formula & symmetry & system & functional & remark & result \\
\hline
La₀.₅Y₀.₅Al₀.₅Sc₀.₅O₃–Ba₀.₅Ca₀.₅Sn₀.₂₅Ge₀.₇₅O₃ heterointerface on SrZrO₃(001) & - & - & an ML model of a dielectric-dependent hybrid + SOC & this method failed a lab check & CBM of Ba₀.₅Ca₀.₅Sn₀.₂₅Ge₀.₇₅O₃ relative to La₀.₅Y₀.₅Al₀.₅Sc₀.₅O₃ -3.95 eV \\
monoclinic InBeKF₆ & P2₁/m & vacancy on the F sublattice, in the growth that favours it most & ML-r2SCAN with HSE06 band edges & further charges may be stable & midgap formation energy -0.17 eV \\
bilayer FeCl₂ & - & - & ML-r2SCAN+rVV10 & this method failed a lab check & work of adhesion 0.207 J/m2 \\
monoclinic ZnPrLi₆RbSe₉ & P2 & (411) facet & ML-DFT (r2SCAN) & 4f levels left out & valence band maximum below the vacuum level 4.52 eV \\
trigonal Al₃LiGeSb₂ & P3m1 & - & ML-DFT (r2SCAN) & - & shear modulus 32.2 GPa \\
hexagonal Nb₅Si₃P & P6₃/mcm & neutral vacancy on the P sublattice, P-rich & ML-r2SCAN+rVV10 & - & formation energy 2.14 eV \\
cubic Sn₃InZn₂Sc₄Ra₃ & Fm3̄m & diffusion of interstitial Zn, path: the easiest & ML-r2SCAN on a learned potential's paths & - & migration energy ΔEm 0.55 eV \\
triclinic Ga₂AlTaSr₂O₉ & P1̄ & at 300 K & ML-r2SCAN+U & - & isotopically pure κph 3.3 W m-1 K-1 \\
trigonal SrSiTeO₆ & P312 & (0001) facet, from the bulk band edges & ML-hybrid DFT (HSE06) & - & valence band maximum below the vacuum level 5.21 eV \\
AlAs₀.₄₃₇₅Sb₀.₅₆₂₅–In₀.₁₂₅Al₀.₂₅Ga₀.₆₂₅P heterointerface on Al₀.₄₃₇₅Ga₀.₅₆₂₅P(110) & - & - & ML-HSE06 + SOC & this method failed a lab check & CBM of In₀.₁₂₅Al₀.₂₅Ga₀.₆₂₅P relative to AlAs₀.₄₃₇₅Sb₀.₅₆₂₅ 0.67 eV \\
monoclinic ZrRh₃LaCa₂Si₂O₁₄ & C2 & - & ML-hybrid DFT (HSE06) & - & static dielectric constant ε0 16.2 \\
amorphous Si33Ge25S42 & - & - & ML-r2SCAN with HSE06's shift & a learned potential made the glass; this method failed a lab check & estimated Tauc band gap 1.37 eV \\
rhombohedral Cu₃Co₂P₅O₅ & R3̄m & - & ML-DFT (r2SCAN) & - & orientation-averaged linear expansion coefficient α(300 K) 9.0 ×10⁻⁶ K⁻¹ \\
Sn in contact with 6H-SiC(0001̄) & - & - & ML-r2SCAN with HSE06 band edges & this method failed a lab check & n-type SBH 2.13 eV \\
Ti-Si-Zr-O-N glass (cation ratio Ti:Si:Zr = 61:24:15, N/(N+O) = 0.31) & - & - & ML-r2SCAN with HSE06's shift & a learned potential made the glass; this method failed a lab check & estimated Tauc band gap 3.33 eV \\
P4/nmm ThOSe(001) on Pnma NiGe(001) & - & - & ML-r2SCAN+rVV10 & this method failed a lab check & interfacial work of separation 0.90 J/m2 \\